Output of a DFT surrogate for possibly hypothetical materials (not calculations).

ML-HSE06 predicts that a hexagonal barium iron zinc oxide Ba3Fe2ZnO9(10-10) slab (space group P63mc) (from the bulk band edges) has an IP of 5.1 eV.
ML-r²SCAN with HSE06 band edges gives the ZnO(0001)/TiNi3 interface (remark: this method failed a lab check) an Ec − EF at the interface of -0.7 eV.
ML-r2SCAN predicts that Fr2RbScF6 (space group Fm-3m) has a hole mass of 12 m₀.
ML-r²SCAN with HSE06's shift predicts that amorphous As13Te10Se42S35 (at.%) (remark: a learned potential made the glass; this method failed a lab check) has a predicted Tauc bandgap Eg of 1.4 eV.
ML-r²SCAN on a learned potential's paths gives selenium diffusion via vacancies in cubic Hf9Zr2UTe4Se8 (space group Pm-3m) (path: the easiest) a migration barrier of 2.1 eV.
ML-r²SCAN+U gives Rb3NbFe4P6O25 (space group P1) a predicted band gap of 2.6 eV.
ML-r2SCAN predicts that amorphous In55Sn34La11 oxide (remark: a learned potential made the glass) has an εs of 17.
ML-r2SCAN predicts that Mg2BeMn3 (space group C2/m) has an unscreened plasma frequency of 2.4 eV.
ML-HSE06 gives Cl on O's site in BaO (space group P63/mmc) (remark: further charges may be stable) a transition level ε(+1/0) measured from the VBM of 3.8 eV.
ML-r2SCAN gives a dilute Sn dopant in cubic Pt (space group Fm-3m) a ΔH_sol (elemental solute reference) of -1.4 eV.
an ML model of a dielectric-dependent hybrid + spin-orbit coupling gives BaHf0.5Ge0.5O3/LaSc0.5Lu0.5O3 on SrZrO3(001) (remark: this method failed a lab check) a VBO (BaHf0.5Ge0.5O3 relative to LaSc0.5Lu0.5O3) of -0.5 eV.
ML-r²SCAN+rVV10 gives amorphous B2O3–Y2O3–BaO (44.4 mol% B2O3, 26.5 mol% Y2O3, 29.1 mol% BaO) (remark: a learned potential made the glass) a formation energy per atom of -3.2 eV/atom.